ML-r²SCAN with HSE06 band edges gives c-BN (001) with a Ba overlayer (remark: this method failed a lab check) an electron injection barrier of 3.19 eV.

ML-r²SCAN with HSE06 band edges gives c-BN (110) with a Ni₂Ga₃ overlayer (remark: this method failed a lab check) an electron injection barrier of 2.56 eV.

ML-r²SCAN with HSE06 band edges predicts that InP (001) with a BeCu overlayer (remark: this method failed a lab check) has an electron injection barrier of 0.33 eV.

ML-r²SCAN with HSE06 band edges predicts that AlGaSb₂ (110) with a PdCoO₂ overlayer (remark: this method failed a lab check) has an electron injection barrier of 0.53 eV.

ML-r²SCAN with HSE06 band edges predicts that Si (111) with an Y₂C overlayer, with interfacial Bi (remark: this method failed a lab check) has an electron injection barrier of 0.30 eV.

ML-r²SCAN with HSE06 band edges gives Ge (111) with a GdB₂ overlayer (remark: this method failed a lab check; 4f levels left out) an electron injection barrier of 0.46 eV.

ML-r²SCAN with HSE06 band edges predicts that ErGa2 on Ga2AsP(001) (remark: this method failed a lab check; 4f levels left out) has an electron injection barrier of 0.84 eV.

ML-r²SCAN with HSE06 band edges predicts that Si (001) with a Ca₅Au₂ overlayer, with interfacial Mg (remark: this method failed a lab check) has an electron injection barrier of 0.28 eV.

ML-r²SCAN with HSE06 band edges predicts that Ag on 4H-SiC(000-1) (remark: this method failed a lab check) has an electron injection barrier of 1.53 eV.

ML-r²SCAN with HSE06 band edges predicts that YAs on ZnO(000-1) (remark: this method failed a lab check) has an electron injection barrier of 0.32 eV.

ML-r²SCAN with HSE06 band edges gives ZrB12 on β-Ga2O3(001) (remark: this method failed a lab check) an electron injection barrier of 0.14 eV.

ML-r²SCAN with HSE06 band edges gives Si (110) with a Pd₅In₃ overlayer (remark: this method failed a lab check) an electron injection barrier of 0.62 eV.

ML-r²SCAN with HSE06 band edges gives ZnO (000-1) with a Be overlayer (remark: this method failed a lab check) an electron injection barrier of -0.15 eV.

ML-r²SCAN with HSE06 band edges predicts that CdZnTe₂ (001) with a TiOs overlayer (remark: this method failed a lab check) has an electron injection barrier of 0.80 eV.

ML-r²SCAN with HSE06 band edges predicts that AlGaN₂ (000-1) with a Hf₂Ni overlayer (remark: this method failed a lab check) has an electron injection barrier of 1.35 eV.

ML-r²SCAN with HSE06 band edges gives 6H-SiC (000-1) with a GdSi overlayer (remark: this method failed a lab check; 4f levels left out) an electron injection barrier of 2.09 eV.

ML-r²SCAN with HSE06 band edges gives AlN (10-10) with a ZrSi₂ overlayer (remark: this method failed a lab check) an electron injection barrier of 2.34 eV.

ML-r²SCAN with HSE06 band edges predicts that AlGaN₂ (10-10) with a HfW₂ overlayer (remark: this method failed a lab check) has an electron injection barrier of 1.58 eV.

ML-r²SCAN with HSE06 band edges gives GaN (000-1) with a ScNiSi overlayer (remark: this method failed a lab check) an electron injection barrier of 0.72 eV.

ML-r²SCAN with HSE06 band edges gives YPt2 on H-terminated diamond(001) (remark: this method failed a lab check) an electron injection barrier of 3.75 eV.

ML-r²SCAN with HSE06 band edges predicts that Ga₂AsSb (110) with a Zr₂Ga overlayer (remark: this method failed a lab check) has an electron injection barrier of 0.02 eV.

ML-r²SCAN with HSE06 band edges gives AlGaN₂ (000-1) with a Ni₃Sn₄ overlayer (remark: this method failed a lab check) an electron injection barrier of 2.28 eV.

ML-r²SCAN with HSE06 band edges gives ErZn12 on Si(110) (remark: this method failed a lab check; 4f levels left out) an electron injection barrier of 0.52 eV.

ML-r²SCAN with HSE06 band edges predicts that 3C-SiC (110) with a VSi₂ overlayer (remark: this method failed a lab check) has an electron injection barrier of 0.51 eV.

ML-r²SCAN with HSE06 band edges gives H-terminated diamond (111) with a PtSi overlayer (remark: this method failed a lab check) an electron injection barrier of 4.77 eV.

ML-r²SCAN with HSE06 band edges predicts that AlAs (110) with a CuGa₂ overlayer (remark: this method failed a lab check) has an electron injection barrier of 1.02 eV.

ML-r²SCAN with HSE06 band edges predicts that 3C-SiC (110) with a CaSi overlayer (remark: this method failed a lab check) has an electron injection barrier of 0.54 eV.

ML-r²SCAN with HSE06 band edges predicts that ZrRu on GaN(000-1) (remark: this method failed a lab check) has an electron injection barrier of 0.91 eV.

ML-r²SCAN with HSE06 band edges gives V2B3 on GaSb(001) (remark: this method failed a lab check) an electron injection barrier of 0.39 eV.

ML-r²SCAN with HSE06 band edges predicts that Dy on α-Ga2O3(0001) (remark: this method failed a lab check; 4f levels left out) has an electron injection barrier of -0.01 eV.

ML-r²SCAN with HSE06 band edges gives AlN (000-1) with an YSb overlayer (remark: this method failed a lab check) an electron injection barrier of 2.40 eV.

ML-r²SCAN with HSE06 band edges gives Ge (001) with a Nb₂Se overlayer (remark: this method failed a lab check) an electron injection barrier of 0.59 eV.